Estimates, from a fitted model

Columns: ML-estimated C_11 [GPa]; ML-estimated total thermal conductivity [W/m·K]; ML-estimated volume modulus [GPa]
V0.56Ta0.44 (Im-3m) is 245 23.2 171
Ti(MoS4)2 is 66 2.15 23.5
ZrN0.728C0.182 is 509 56 234
Rh5C3 is 347 15.0 253
Nb0.7Sc0.3 (P63/mmc) is 160 14.8 122
In0.97Ge0.03 is 50 42.2 41.7